formula; space group; theory; remark; result
Ba3GeI2; Cmce; ML-r2SCAN+rVV10; -; low-frequency dielectric constant 17.2
Fm-3m Au(111)/Fm-3m LaP(100); -; ML-r2SCAN+rVV10 with HSE06 band edges; this method failed a lab check; n-SBH -0.35 eV